Surrogate-model predictions

4H-SiC, In_C–F_C pair | surrogate hybrid DFT (HSE06) | binding energy for F_C^2+ + In_C^0 ⇌ (F_C–In_C)^2+ (> 0 is attractive): 2.21 eV
rutile SnO2, V_Sn–Cl_O pair | ML-estimated hybrid DFT (HSE06) | binding energy for neutral defects (> 0 is attractive): 3.71 eV
HfZrO4 (Pc), N_i–S_O pair, atomically ordered alloy | estimated hybrid DFT (HSE06) (remark: shallow levels aren't counted) | transition level ε(-/2-) measured from the VBM: 5.41 eV
bixbyite In2O3, P_In–N_O pair | ML-estimated hybrid DFT (HSE06) | binding energy for N_O^4+ + P_In^2+ ⇌ (N_O–P_In)^6+ (> 0 is attractive): -0.78 eV
ferroelectric orthorhombic HfO2, La_Hf–Ba_Hf pair | ML-hybrid DFT (HSE06) | binding energy for neutral defects (> 0 is attractive): 0.43 eV
beta-Si3N4, Na_i–Nb_Si pair | ML-predicted hybrid DFT (HSE06) | binding energy for Nb_Si^0 + Na_i^+ ⇌ (Nb_Si–Na_i)^+ (> 0 is attractive): 0.37 eV
beta-Ga2O3 (C2/m), Cu_i–F_O pair | surrogate hybrid DFT (HSE06) | binding energy for neutral defects (> 0 is attractive): 0.96 eV
Y2O3 (Ia-3), S migration by the vacancy mechanism, bixbyite, on O's site, paired with a vacancy of O, charge +2 | surrogate DFT (r2SCAN) | migration barrier: 1.88 eV